Rough figures, taken from calculations and perturbed at random.

Note that the approximate r2SCAN+rVV10 with HSE06 band edges conduction-band edge of phosphorene above that of MoSeS for the phosphorene/MoSeS vdW heterojunction is 0.31 eV.
In the case of the ZrSe3/HfS2 vdW heterojunction, the conduction-band edge of ZrSe3 above that of HfS2 from approximate r2SCAN+rVV10 with HSE06 band edges is 0.32 eV.
The approximate r2SCAN+rVV10 with HSE06 band edges data give the conduction-band edge of MgPSe3 above that of SnSe2 for the MgPSe3/SnSe2 vdW heterojunction as 1.33 eV.
Based on approximate r2SCAN+rVV10 with HSE06 band edges, the conduction-band edge of LaOBr above that of MoO3 for LaOBr on MoO3 is estimated at about 4.65 eV.
Approximate r2SCAN+rVV10 with HSE06 band edges puts the conduction-band edge of YOI above that of GaSe for the YOI/GaSe vdW heterojunction at 1.1 eV.
The predicted conduction-band edge of MgI2 above that of InSe for the MgI2/InSe vdW heterojunction, using approximate r2SCAN+rVV10 with HSE06 band edges, is about 1.5 eV.
When WSi2N4 on WSeS is treated with approximate r2SCAN+rVV10 with HSE06 band edges, the conduction-band edge of WSi2N4 above that of WSeS is about 0.9 eV.
For the conduction-band edge of PtSeS above that of PbI2 for PtSeS on PbI2, the approximate r2SCAN+rVV10 with HSE06 band edges value is about -0.63 eV.
If approximate r2SCAN+rVV10 with HSE06 band edges is used for the LaOCl/YOI vdW heterojunction, the resulting conduction-band edge of LaOCl above that of YOI is 0.40 eV.
